Estimated by a model fitted to DFT

Compound & Method & Remark & Work of separation [J/m²] \\
\hline
Fm-3m NbC(100) on I41/amd ThSiO4(110) & ML-estimated r2SCAN+rVV10 & this method failed a lab check: work of separation & 1.05 \\